ML-r2SCAN predicts that yttrium palladium oxide (Y₄Pd₂O) (space group No. 139) has a ħω_p (intraband, unscreened) of 3.03 eV. ML-r2SCAN predicts that indium tin germanide (In₂Sn₂Ge) (space group No. 12) has a ħω_p (intraband, unscreened) of 6.70 eV. ML-r2SCAN predicts that the Li-Mg-Ga compound Li₂MgGa (space group No. 215) has a ħω_p (intraband, unscreened) of 6.10 eV. ML-r2SCAN predicts that Ca3Al11Ag2Sn21 (space group P-421m) has a ħω_p (intraband, unscreened) of 3.28 eV. ML-r2SCAN predicts that lithium zinc germanide (Li₂ZnGe) (space group No. 225) has a ħω_p (intraband, unscreened) of 6.83 eV. ML-r2SCAN predicts that the Ca-Ir-Zn compound Ca₂IrZn₆ (space group No. 191) has a ħω_p (intraband, unscreened) of 4.90 eV. ML-r2SCAN predicts that the Ta-Ni-Pt-W compound Ta₄Ni₅Pt₉W (space group No. 123) has a ħω_p (intraband, unscreened) of 2.90 eV. ML-r2SCAN predicts that the W-Cr-Pt compound WCrPt₆ (space group No. 123) has a ħω_p (intraband, unscreened) of 3.48 eV. ML-r2SCAN gives the Mg-Rh-Ni-Zn compound MgRhNiZn (space group No. 216) a ħω_p (intraband, unscreened) of 5.56 eV. ML-r2SCAN gives the Sr-Ni-Pd-Sn compound Sr₂Ni₃PdSn₄ (space group No. 115) a ħω_p (intraband, unscreened) of 4.53 eV. ML-r2SCAN predicts that the La-Pd-Pt compound La₂Pd₂Pt₅ (space group No. 12) has a ħω_p (intraband, unscreened) of 3.04 eV. ML-r2SCAN+rVV10 gives Ba4Ca6In7Bi5 (space group C2/m) a ħω_p (intraband, unscreened) of 1.80 eV. ML-r2SCAN gives Zr2Al2GaCoIrPd (space group Pmmm) a ħω_p (intraband, unscreened) of 3.02 eV. ML-r2SCAN gives La₃Sc₆Cu₄Ni₄Au₆ (space group No. 47) a ħω_p (intraband, unscreened) of 3.13 eV. ML-r2SCAN+rVV10 gives Y₆Te₅Se (space group No. 12) a ħω_p (intraband, unscreened) of 2.14 eV. ML-r2SCAN gives Y8Ge4TeSeS2 (space group P2/m) a ħω_p (intraband, unscreened) of 1.89 eV.